Machine-learning estimates, not calculations

When Fd-3m LaMg2(111) on P63/mmc Tb(0001) is calculated with ML-r2SCAN+rVV10, the ideal work of separation is 2.03 J/m².
We ran ML-r2SCAN+rVV10 on a cubic YIr₂(110)/orthorhombic BiVO₄(010) stack (remark: this method failed a lab check: work of separation) and found that its ideal work of separation is 2.33 J/m².
When a hexagonal ScTe(10-10)/cubic Co₂FeSi(111) stack is calculated with ML-r2SCAN+rVV10, the ideal work of separation is 2.12 J/m².
When CuAu(101) in contact with Ca-ended CaSnO₃(010) (orthorhombic perovskite type) is calculated with ML-r2SCAN+rVV10 (remark: this method failed a lab check: a work of adhesion's change between two substrates), the ideal work of separation is 0.93 J/m².
We ran ML-r2SCAN+rVV10 on a cubic BaNbO₃(100)/orthorhombic SrSnO₃(010) stack (remark: this method failed a lab check: work of separation) and found that its ideal work of separation is 3.04 J/m².
When a cubic YRh₂(111)/cubic Mg₂Si(110) stack is calculated with ML-r2SCAN+rVV10 (remark: this method failed a lab check: work of separation), the ideal work of separation is 2.43 J/m².
When NiAl(110) in contact with LiF(001) (rock salt type) is calculated with ML-r2SCAN+rVV10 (remark: this method failed a lab check: a work of adhesion's change between two substrates), the ideal work of separation is 0.37 J/m².
When a SiO₂(001) [P4₁2₁2]/cubic LiBr(100) stack is calculated with ML-r2SCAN+rVV10, the ideal work of separation is 1.03 J/m².
We ran ML-r2SCAN+rVV10 on Sr(001) on Re-ended ReB2(0001) (rhenium diboride structure) (remark: this method has passed no lab check, and failed one on pairs that react) and found that its ideal work of separation is 1.91 J/m².
When a trigonal IrGe₄(10-10)/orthorhombic ZnSiN₂(100) stack is calculated with ML-r2SCAN+rVV10 (remark: this method failed a lab check: work of separation), the ideal work of separation is 1.76 J/m².
When Fm-3m InTe(110) on P42/mnm TiO2(100) is calculated with ML-r2SCAN+rVV10 (remark: this method failed a lab check: work of separation), the ideal work of separation is 0.51 J/m².
When a cubic Ti₃AlN(100)/tetragonal BaNb₄O₆(100) stack is calculated with ML-r2SCAN+rVV10, the ideal work of separation is 4.43 J/m².
When a TaN(11-20) [P-6m2]/monoclinic NiPS₃(001) stack is calculated with ML-r2SCAN+rVV10 (remark: this method failed a lab check: work of separation), the ideal work of separation is 1.77 J/m².
When a cubic C(111)/trigonal CaSb₂O₆(11-20) stack is calculated with ML-r2SCAN+rVV10, the ideal work of separation is 3.94 J/m².
When Ti(0001) in contact with PbF₂(110) (fluorite type) is calculated with ML-r2SCAN+rVV10 (remark: this method failed a lab check: a work of adhesion's change between two substrates), the ideal work of separation is 2.84 J/m².
When R-3m PdCoO2(01-12) on R-3m AgScO2(0001) is calculated with ML-r2SCAN+rVV10 (remark: this method failed a lab check: work of separation), the ideal work of separation is 1.21 J/m².